Estimated by a model fitted to DFT

a ThSe₂(100) (Pnma)/C(100) (Fd3̄m) stack was studied in ML-predicted r2SCAN+rVV10, where its W_sep equals 1.7 J/m2.